Surrogate-model predictions

Calculations on the complex formed by O-site Si and an O vacancy in monoclinic HfO2 with ML-HSE06 (remark: shallow levels aren't counted) yield an E_CBM - E(2-/3-) of 0.03 eV.
With ML-estimated HSE06, we obtain for F on O's site next to interstitial Co in monoclinic ZrO2 [P21/c] (remark: shallow levels aren't counted) an E(3+/2+) - E_VBM of 2.42 eV.
Calculations on interstitial C next to interstitial Na in wurtzite GaN [P63mc] with ML-estimated HSE06 (remark: shallow levels aren't counted) yield an E_CBM - E(0/1-) of 0.11 eV.
Calculations on migration of the S_C–V_C pair in 3C-SiC [F-43m] (+2 charge state) with ML-predicted r²SCAN yield a migration barrier of 5.26 eV.
With estimated HSE06, we obtain for Cd on Ga's site next to Fe on Ga's site in β-Ga2O3 [C2/m] (remark: shallow levels aren't counted) an E(1+/0) - E_VBM of 0.64 eV.
Calculations on the complex formed by substitutional As and the Li interstitial in Ge with estimated HSE06 yield an Eb (positive if bound) for As_Ge¹⁺ + Li_i¹⁺ -> (As_Ge-Li_i)²⁺ of -0.33 eV.
Calculations on the complex formed by O-site Ga and Al-site Sc in alpha-Al2O3 [R-3c] with estimated HSE06 (remark: shallow levels aren't counted) yield an E(1-/2-) - E_VBM of 6.18 eV.
With ML-estimated HSE06, we obtain for the complex formed by Ti-site Ga and Ti-site Si in rutile (TiO2) an Eb (positive if bound) for Ga_Ti¹⁻ + Si_Ti⁰ -> (Ga_Ti-Si_Ti)¹⁻ of 0.08 eV.
With ML-estimated HSE06, we obtain for the complex formed by substitutional N and substitutional O in C [Fd-3m] an Eb (positive if bound) for N_C⁰ + O_C¹⁻ -> (N_C-O_C)¹⁻ of 4.43 eV.
With surrogate HSE06, we obtain for the complex formed by the Cl interstitial and the Mn interstitial in Si (remark: shallow levels aren't counted) an E(2+/1+) - E_VBM of 0.51 eV.
Calculations on the complex formed by an O vacancy and a native Si interstitial in low quartz (SiO2) with ML-estimated HSE06 (remark: shallow levels aren't counted) yield an E(2+/1+) - E_VBM of 3.35 eV.
Calculations on the complex formed by an O vacancy and the Mn interstitial in cuprite Cu2O with ML-predicted HSE06 yield an Eb (positive if bound) for V_O⁰ + Mn_i²⁺ -> (V_O-Mn_i)²⁺ of 0.63 eV.
Calculations on the complex formed by Si-site In and the Li interstitial in β-Si3N4 with ML-HSE06 yield an Eb (positive if bound) for EF at the CBM of 0.13 eV.
Calculations on Al on Hf's site next to a vacancy of Hf in HfZrO4 [Pc] (an ordered alloy) with ML-predicted HSE06 (remark: shallow levels aren't counted) yield an E(3-/5-) - E_VBM of 2.2 eV.
With ML-estimated HSE06, we obtain for Si on Y's site next to interstitial Fe in cubic Y2O3 [Ia-3] an Eb (positive if bound) for Si_Y¹⁺ + Fe_i³⁺ -> (Si_Y-Fe_i)⁴⁺ of 0.4 eV.
With ML-estimated HSE06, we obtain for the complex formed by Al-site Sc and the H interstitial in rhombohedral perovskite LaAlO3 (remark: shallow levels aren't counted) an E(2+/1+) - E_VBM of 0.09 eV.
With ML-HSE06, we obtain for the complex formed by In-site Ca and In-site Si in cubic In2O3 an Eb (positive if bound) for Ca_In⁰ + Si_In¹⁺ -> (Ca_In-Si_In)¹⁺ of 0.76 eV.
Calculations on Ga on Si's site next to interstitial Li in Si2N2O [Cmc21] with ML-predicted HSE06 yield an Eb (positive if bound) for neutral defects of 6.02 eV.
With ML-estimated HSE06, we obtain for the complex formed by Ge-site Al and Ge-site Mg in alpha-quartz GeO2 [P3_121] an Eb (positive if bound) for Fermi level at the host's own trapped hole's level of 0.89 eV.
With surrogate HSE06, we obtain for the complex formed by Ga-site Al and Ga-site W in GaAs an Eb (positive if bound) for Al_Ga⁰ + W_Ga³⁺ -> (Al_Ga-W_Ga)³⁺ of -0.11 eV.